Estimated by a model fitted to DFT

Compound; Space group; Case; Functional; Migration barrier [eV]
SiC; F-43m; diffusion of interstitial Au, 3C, charge state -1; ML-predicted r2SCAN; 1.34